Approximate values from a learned model (not calculations):

At the ML-r²SCAN+rVV10 level, amorphous P68Mg32 oxide (remark: a learned potential made the glass) shows a mass density of 2.63 g/cc. At the ML-HSE level, Bi2S2Se in No. 164 shows a formation energy of -0.36 eV/atom. At the ML-r²SCAN level, Ru3S5Se in No. 4 shows an ε(0) of 18.7. According to ML-r²SCAN+rVV10, melt-quenched amorphous Nb16Te34Se50 (remark: a learned potential made the glass) has a mass density of 5.02 g/cc. At the ML-HSE06 + spin-orbit coupling level, the junction between In0.5625Al0.3125Ga0.125Sb and indium antimonide, coherently strained to (001)-oriented In0.5625Ga0.4375Sb (remark: this method failed a lab check) shows a conduction band offset (second layer relative to the first layer) of -0.30 eV. At the ML-r²SCAN+rVV10 with HSE06 band edges level, SrNb4O6(001)/trigonal germanium dioxide (10-11) (remark: this method failed a lab check) shows an n-type SBH of 0.66 eV. At the ML-r²SCAN with HSE06 band edges level, Si on P's site in Ga4AsP3 in P-43m (remark: further charges may be stable) shows a (0/-) thermodynamic transition level above the valence band edge of 0.07 eV. According to ML-r²SCAN with HSE06 band edges, a N-on-O substitution in indium titanate in No. 62 (optimal growth conditions for forming the defect) (remark: further charges may be stable) has a midgap formation energy of 2.61 eV. At the ML-r²SCAN with HSE06 band edges level, a Si-on-Al substitution in Al4C2SSe in No. 82 (optimal growth conditions for forming the defect) (remark: further charges may be stable) shows a midgap formation energy of 0.47 eV. According to an ML model of a dielectric-dependent hybrid + spin-orbit coupling, the junction between sodium tantalate and lanthanum scandate, coherently strained to (001)-oriented Ba0.5Ca0.5TiO3 (remark: this method failed a lab check) has a valence band offset (first layer relative to the second layer) of -0.31 eV. According to ML-r²SCAN+rVV10, CLa3Te in No. 62 has a predicted VBM–CBM gap of 0.00 eV. At the ML-r²SCAN level, a neutral vacancy on the Ni sublattice in NiPdSi in No. 62 (Ni-rich chemical potentials) shows a formation energy of 1.41 eV. At the ML-r²SCAN with HSE06 band edges level, a V3Ir contact to cadmium telluride (110) (remark: this method failed a lab check) shows an n-type SBH of -0.02 eV. At the ML-r²SCAN+rVV10 level, the Sn–Te exchange defect in O3SnTe in No. 148 (charge: 0) shows an antisite pair formation energy (nearby sites) of 1.81 eV. At the ML-r²SCAN level, largely disordered Lu3Pd deposited on a-SiO2 (remark: a learned potential made the glass) shows an unrelaxed work of separation of 3.75 J/m2. According to ML-r²SCAN, AlMgS2Se2Tl in No. 5 (T = 300 K) has a lattice thermal conductivity κ_l in the absence of isotopic disorder of 3.3 W/m-K. According to ML-r²SCAN, Mg15Ru in No. 187 has a K_0 of 44.4 GPa. At the ML-r²SCAN+rVV10 level, K2HfCr2Se6 in C2/m shows an effective mass of a hole (m*_h) of 1.03 m_e. At the ML-r²SCAN level, a dilute Cr solute in Ta in Im-3m shows an E_sol relative to the pure solute element of 0.47 eV. According to ML-HSE, melt-quenched amorphous (SiO2)0.536(MgO)0.372(Sc2O3)0.093 (remark: a learned potential made the glass) has a predicted E_g including tail states of 5.57 eV. At the ML-r²SCAN level, Pd3Y deposited on a-ZrO2 (remark: a learned potential made the glass; this method failed a lab check) shows a metal gate effective work function of 4.17 eV. According to ML-r²SCAN, RhZr deposited on a-ZrO2 (remark: a learned potential made the glass) has an unrelaxed work of separation of 3.53 J/m2. At the ML model of the study of adsorption in HSE06 (starting from r²SCAN's structures) level, the (111) surface of Pt3Al in Pm-3m shows an adsorption energy E_ads of OH calculated with the HSE06 hybrid functional of -0.01 eV. At the ML-r²SCAN level, NaCuCdSiS4 in I-4 shows a direction-averaged coefficient of linear thermal expansion (CLTE) at 300 K of 11.3 10⁻⁶/K. At the ML-r²SCAN+rVV10 level, C8H9N3S in No. 4 shows an effective mass of a hole (m*_h) of 6.9 m_e. According to ML-r²SCAN+rVV10 with HSE06 band edges, OsAl2(101) grown on titanium trisulfide (10-1), lattice match 2 has a valence band offset (film relative to the substrate) of 0.43 eV. At the ML-r²SCAN level, the Ca–Ru exchange defect in B3CaRu in No. 11 (charge: 0) shows an antisite pair formation energy (nearby sites) of 4.14 eV. According to ML-r²SCAN, the (103) facet of FeVZr in No. 74 has a work function φ of 3.79 eV. According to ML-r²SCAN, CsF10Sc3 in No. 51 has an average electron effective mass of 2.38 m_e. According to ML-r²SCAN, F3LiZn in No. 63 has an effective mass of a hole (m*_h) of 3.4 m_e. According to ML-r²SCAN+rVV10, Pnma GeS(100) on Fm-3m TaN(100), fit 2 (remark: this method failed a lab check) has an ideal work of separation of 1.04 J/m2. According to an ML model of a dielectric-dependent hybrid + spin-orbit coupling, the junction between yttrium indium oxide and Na0.5Ag0.5TaO3, coherently strained to (001)-oriented LaScO3 (remark: this method failed a lab check) has a conduction band offset (second layer relative to the first layer) of -1.00 eV.